These calculated values have been blurred a little, so none is exact.

For vacancy-mediated vanadium diffusion on the Au sublattice in fcc Au (Fm-3m, cubic), approximate r2SCAN meta-GGA gives the energy of vacancy formation as about 0.2 eV.
With approximate r2SCAN meta-GGA, the upper-bound migration barrier for 3D percolation for Ca migration by the interstitial mechanism in SnO2 (P42/mnm, rutile, charge +2) is about 1.46 eV.
Going by approximate r2SCAN meta-GGA, the solute-vacancy binding energy (positive when binding is favorable) for migration of the Mo_W–V_W pair in bcc W (Im-3m, cubic) should be 0.03 eV.
With the approximate r2SCAN meta-GGA functional, the substitutional impurity energy in the second atomic plane of germanium, referenced to the principal interface site for Ga_Ge or Ga_Si at the Ge/Si(001) interface (incorporated dose: 1.69x10^14 at/cm2) works out to about -0.02 eV.
In the approximate r2SCAN meta-GGA description of Ga in place of Ge or Si at the interface of Si0.75Ge0.25 on Si(001) (1.69×10¹⁴ per cm²) (remark: the alloy is an ordered stand-in), the segregation energy relative to bulk silicon is -0.2 eV.
Next is the Ge/Si(001) heterojunction with Na incorporated interstitially at the interface (incorporated dose: 1.69x10^14 at/cm2), where approximate HSE06 hybrid DFT puts the partitioning energy (bulk Ge minus bulk Si) at -0.31 eV.
The approximate r2SCAN meta-GGA result for the segregation energy normalized by the number of defects of a Σ5(210) grain boundary in Ir with S for its roomy atom is -2.48 eV.
The approximate r2SCAN meta-GGA value of the unrelaxed work of separation for a-HfO2 with a Fe3Ir metal gate (remark: a learned potential made the glass) is about 2.8 J m⁻².
The approximate r2SCAN with HSE06 band edges prediction for the n-type SBH of Al deposited on GaP(110) (remark: this method failed a lab check: a barrier's change between two contacts on one III–V crystal; this method failed a lab check: a barrier's change between two nitrides or other such compounds on Si or Ge) is 1.64 eV.
Note that the approximate r2SCAN meta-GGA band offset shift (Al0.25Ga0.75As − GaAs) for interfacial As-site Sb in the Al0.25Ga0.75As/GaAs(001) heterostructure (incorporated dose: 0.78x10^14 at/cm2) is 0.0 eV.
For a Σ5(310) grain boundary in Mo with C at interstitial site 1, O at interstitial site 2 and substitutional C at the tight site, the approximate r2SCAN (Ansatz, on a learned potential's structure, grain ang: 15, mesh ang: 32, relaxed ang: 10) segregation energy normalized by the number of defects is about -1.78 eV.
